Estimated by a model fitted to DFT

[ML-estimated HSE06] 3C-SiC, Zn on the C sublattice adjacent to substitutional O on the C site: binding energy, neutral complex from neutral partners = 3.93 eV